Estimates, from a fitted model

For each compound: ML-estimated bulk modulus [gigapascals]; ML-estimated Vickers hardness H_V [GPa]; ML-estimated melting point [K]; ML-estimated characteristic Debye temperature [kelvin]
BaClF0.7I0.3 = 39.5 1.1 1180 214
Nb0.1Ru0.9S1.92 = 174 15 1758 501
K(FeAs3)4 [#204] = 108 6.8 1239 379
PTe = 25.8 1.6 704 195
Mg2Ni2Pb = 72 3.9 1059 265
Ru0.6Re0.4 = 333 6.7 2605 474
YCoTe = 92 4.9 1731 302
Rb4In2Ge8O21 [#14] = 66 5.0 1425 361
Cs4CdN6 = 17.9 1.7 714 152
AuCo = 169 2.1 1388 249
Mn6O18Ta2V = 170 12 1678 547
Ca4Cr2CSe6O20 = 48.3 3.5 1196 341
HfCo3S9 = 87 6.7 1418 399
CdF7KMn2 = 67 2.0 1161 343
SmGePd = 107 5.0 1674 268
YLuO3 = 158 9 2587 437